amorphous Na8S92 was studied in ML-r2SCAN with HSE06's shift (remark: a learned potential made the glass; this method failed a lab check), where its predicted Tauc gap equals 2.44 eV.